# Learned estimates of DFT results for possibly hypothetical materials (not simulated directly)

a-GeO$_2$-Al$_2$O$_3$ (molar ratio 89.5:10.5) by ML-DFT-r2SCAN (remark: a learned potential made the glass) → formation energy -2.27 eV/atom